Estimates, from a fitted model

# ML-estimated band gap [electronvolts]; ML-estimated bulk modulus B [GPa]
LaSeBr7 | 2.7, 13.3
Nd2TiS5 | 1.2, 84
DyI(TeO4)2 | 3.3, 62
Rb0.92K0.08SbTe2 | 0.56, 20.8
Ni0.9Pd0.1P2 (space group No. 205) | 0.39, 166
BiCClO2 (space group No. 139) | 3.2, 45.0
La3ReO7 | 1.1, 125
Cs0.15Rb0.85SnI3 | 1.6, 13.0